{"compound": "PbHf₀.₅Ge₀.₅O₃–KTaO₃ heterointerface on KNbO₃(001)", "method": "an ML model of a dielectric-dependent hybrid+SOC", "remark": "this method failed a lab check", "VBM of the first layer relative to the second layer [eV]": 0.86}
{"compound": "C₁₈H₁₆O₆", "space_group": "P4₂/nbc, #133", "method": "ML-r²SCAN", "r2SCAN-calculated ε_inf": 2.88}
{"compound": "a-Si₀.₇₆Al₀.₂₄OxNy (N/(N+O) = 0.19)", "method": "ML-r²SCAN", "remark": "a learned potential made the glass", "energy of formation (E_form) [eV per atom]": -2.53}
{"compound": "Bi₄S₃", "space_group": "R3̄m, #166", "method": "ML-HSE06+D3", "formation energy per atom [eV per atom]": -0.24}
{"compound": "amorphous Si61Ba30B9 oxynitride with 65% N", "method": "ML-r2SCAN+rVV10", "remark": "a learned potential made the glass", "density [g/cm3]": 3.79}
{"compound": "MnGeSi2N5", "space_group": "Cm", "method": "ML-r²SCAN", "r2SCAN-calculated ε_inf": 5.63}
{"compound": "a-Al₅₂Se₂₉Si₁₉", "method": "ML-r²SCAN", "remark": "a learned potential made the glass", "DC dielectric constant": 12.1}
{"compound": "a-Ga₀.₅₇Si₀.₃₄Zr₀.₀₉O₁.₇₁₅", "method": "ML-r2SCAN+rVV10", "remark": "a learned potential made the glass", "density [g/cm3]": 4.01}
{"compound": "Ga₂Te₅ (digallium pentatelluride)", "space_group": "I4/m, #87", "system": "Te-site F (F_{Te})", "method": "ML-r2SCAN+rVV10 with HSE06 band edges", "remark": "further charges may be stable", "transition level ε(0/-) measured from the VBM [eV]": 0.82}
{"compound": "Tm2MoAl3", "space_group": "R-3m", "system": "(0001) surface", "method": "ML-r²SCAN", "workfunction [eV]": 3.16}
{"compound": "BaSiN₂", "space_group": "Cmce, #64", "system": "Ba-site K (K_{Ba})", "method": "ML-r2SCAN with HSE06 band edges", "remark": "further charges may be stable", "transition level ε(0/-) measured from the VBM [eV]": 0.40}
{"compound": "Mg₃Ti₂VN₆", "space_group": "P1̄, #2", "method": "ML-r²SCAN", "shear elastic modulus [GPa]": 162}